Crystal & Space group & Theory & Result \\
\hline
CaMg2InGaN4 & Cm & ML-r2SCANh & electronic permittivity 5.37 \\
Be$_{5}$(PO$_{4}$)$_{3}$Br & P6$_{3}$/m & ML-r2SCAN & electronic permittivity 2.66 \\
Bi2BaO6 & Pnnm & ML-HSE06 & electronic permittivity 4.30 \\
KAc3GeTe3 & Pccn & ML-HSE06 & electronic permittivity 8.8 \\
Y2GeUO8 & R3m & ML-r2SCAN and HSE06 & electronic permittivity 4.24 \\
Cs$_{2}$SrSiO$_{4}$ & Pca2$_{1}$ & ML-r2SCAN & electronic permittivity by r2SCAN 2.87 \\
C$_{15}$H$_{10}$O$_{3}$ & Cc & ML-HSE06 & electronic permittivity 3.12 \\
BeGa$_{2}$S$_{4}$ & I$\bar{4}$ & ML-r2SCAN & electronic permittivity by r2SCAN 5.47 \\
LiOH·H2O & C2/m & ML-HSE06 & electronic permittivity 2.18 \\
RbAgS & Cmcm & ML-r2SCAN and r2SCAN+rVV10 & electronic permittivity 3.96 \\
Y$_{2}$CdIn$_{5}$Te$_{4}$As$_{3}$Se$_{3}$ & P$\bar{1}$ & ML-r2SCAN and r2SCAN+rVV10 & electronic permittivity 9.3 \\
SrBiCuTe$_{3}$ & P2$_{1}$/m & ML-r2SCAN and r2SCAN+rVV10 & electronic permittivity 11.2 \\
Cu$_{2}$CdSiTe$_{3}$Se & Cm & ML-r2SCAN and r2SCAN+rVV10 & electronic permittivity 10.2 \\
Ra$_{3}$Bi$_{2}$O$_{6}$ & P$\bar{1}$ & ML-r2SCAN & electronic permittivity 4.02 \\
BaYCuS$_{3}$ & Pnma & ML-r2SCAN & electronic permittivity by r2SCAN 6.10 \\
SnSiSe4 & P21 & ML-r2SCAN & electronic permittivity by r2SCAN 6.02 \\
BaAlSiO$_{4}$F & C2/c & ML-r2SCAN & electronic permittivity by r2SCAN 2.74 \\
Li11CuS6O24 & P1 & ML-r2SCAN & electronic permittivity by r2SCAN 2.36 \\
CsYF$_{4}$ & C2/m & ML-HSE06 & electronic permittivity 2.08 \\
SrMgCu4F12 & Fdd2 & ML-r2SCAN+U and HSE06 & electronic permittivity 2.27 \\
Gd$_{2}$Cu(SeO$_{3}$)$_{4}$ & P$\bar{1}$ & ML-r2SCAN and HSE06 & electronic permittivity 3.26 \\
Bi$_{2}$S$_{3}$ & Fdd2 & ML-HSE06 & electronic permittivity 11.3 \\
Mg4SnSi & P4/mmm & ML-r2SCAN & electronic permittivity 14.0 \\
Ba$_{3}$CaRhO$_{6}$ & R$\bar{3}$c & ML-PBEsol+U & electronic permittivity 6.08 \\
NdPaGeSe$_{2}$O$_{10}$ & P3 & ML-HSE06, on the structure from r2SCAN & electronic permittivity in HSE06 3.66 \\
ZnGa$_{2}$GeN$_{4}$ & I$\bar{4}$2m & ML-HSE06 & electronic permittivity 5.25 \\
NaScTe$_{2}$ & R$\bar{3}$m & ML-r2SCAN & electronic permittivity 7.66 \\
Gd2HgS4 & I-42d & ML-r2SCAN & electronic permittivity by r2SCAN 8.0 \\
Rb$_{6}$Hf$_{2}$Mg$_{6}$Sn$_{6}$O$_{19}$ & P$\bar{1}$ & ML-r2SCAN and r2SCAN+rVV10 & electronic permittivity 3.77 \\
BiVSbO$_{6}$ & C2/c & ML-r2SCAN+U and HSE06 & electronic permittivity 5.27 \\
MgP$_{2}$Se$_{3}$S$_{3}$ & R3 & ML-r2SCAN & electronic permittivity by r2SCAN 5.50 \\
PbNd2S4 & Pnma & ML-HSE06 & electronic permittivity 6.91 \\